Machine-learning estimates, not calculations

surrogate HSE06 run on monoclinic HfO2, N_O substitution next to a Mn atom at an interstitial site (remark: shallow levels aren't counted) finished: ε(+4/+3) referenced to the valence band edge = 1.26 eV
ML-predicted HSE06 run on wurtzite GaN, complex of scandium on the gallium site and interstitial chromium finished: binding energy with the Fermi level at mid-gap = 0.36 eV
ML-HSE06 run on 4H-SiC, Si atom occupying a C site paired with a vacancy on the Si site finished: pair binding energy (Si_C(+1) + v_Si(0) + 2 h⁺ → Si_C–v_Si(+3)) = 3.55 eV
estimated r2SCAN run on α-Al2O3, Sc on interstitial sites, q = +3 finished: migration enthalpy = 3.59 eV